Approximate values: calculated results with some random noise added.

The approximate r2SCAN (Ansatz, relaxing) result for the segregation energy per defect of a Σ = 3 (112) boundary in copper with the atom at its spacious site removed is about -1.2 eV.
Question: For a (10-11) grain boundary in Ru with C in hole 3 and C for its roomy atom, in a 2-fold cell, what is the segregation energy per defect in approximate r2SCAN (Ansatz, on a learned potential's structure, mesh ang: 32)? Answer: about 0.25 eV.
For a Σ11(113) grain boundary in Rh with S for its roomy atom, the segregation energy per defect expected from approximate LDA (VASP, on a learned potential's structure, mesh ang: 32) is about -1.0 eV.
Turning to a Σ27(552) grain boundary in Mo with C in hole 2 and S for its tight atom, the approximate r2SCAN (VASP, on a learned potential's structure, cutoff ev: 450, mesh ang: 32, semicore: True) segregation energy per defect amounts to about -2.4 eV.
The approximate r2SCAN (Ansatz, on a learned potential's structure, coarse mesh) result for the segregation energy per defect of a (10-13) Ru GB with S solute in interstitial void 1 is -0.72 eV.
For a Σ3(111) CSL boundary in Rh hosting sulfur in interstitial void no. 1, the approximate LDA (VASP, on a learned potential's structure, grain ang: 16, mesh ang: 48, relaxed ang: 10) segregation energy per defect is about -0.57 eV.
System: the second variant of the Σ11(332) rhodium grain boundary with carbon in interstice 1, hydrogen in interstice 2, the host atom at the large-volume site replaced by sulfur and the one at the small-volume site by carbon; functional: approximate r2SCAN (Ansatz, on a learned potential's structure, mesh ang: 45); segregation energy per defect: -0.12 eV.
Checked the approximate r2SCAN (Ansatz, on a learned potential's structure, mesh ang: 32) segregation energy per defect for a (10-13) grain boundary in Ru with C in hole 1 and got about -0.88 eV.
The approximate DFT-r2SCAN prediction for the segregation energy per defect of a Σ19(116) Ir grain boundary in its second form containing a compressed-site monovacancy is -1.3 eV.
For a Σ7 (123) boundary in tungsten with hydrogen occupying interstitial position 2, we find the approximate r2SCAN (VASP, on a learned potential's structure, coarse mesh, grain ang: 16, relaxed ang: 12) segregation energy per defect to be about -0.9 eV.
For reference, the approximate DFT-r2SCAN segregation energy per defect for the Σ13(510) boundary of Mo with C segregated to the compact substitutional site is about -1.46 eV.
